# Output of a DFT surrogate for materials that may not exist (not calculations)

ML-r2SCAN run on trigonal Ru2CuSn in P3 finished: plasma frequency = 3.13 eV
ML-r2SCAN run on orthorhombic CuNi2Zn in Imm2 finished: plasma frequency = 5.69 eV
ML-r2SCAN+U run on rhombohedral Ag6AlF12 in R-3 finished: plasma frequency = 0.44 eV
ML-r2SCAN run on orthorhombic Ba3Ga6Cu in Pmc21 finished: plasma frequency = 2.49 eV
ML-r2SCAN run on tetragonal Ti2Rh5GeB2 in P4/mbm finished: plasma frequency = 3.39 eV
ML-r2SCAN run on hexagonal Sc2Mn3Rh in P63/mmc finished: plasma frequency = 2.01 eV
ML-r2SCAN run on monoclinic SrPtGa2 in P21/m finished: plasma frequency = 4.42 eV
ML-r2SCAN run on orthorhombic IrPdSn in Pnma finished: plasma frequency = 3.86 eV